Crystal, Symmetry, Method, Remark, Highest zone-center phonon [cm-1]
MgAl2Se4, "Pnma, no. 62", ML-HSEsol, without LO-TO splitting, 415
Ac7GdO12, "I2_12_12_1, no. 24", ML-DFT-r2SCAN, without LO-TO splitting, 509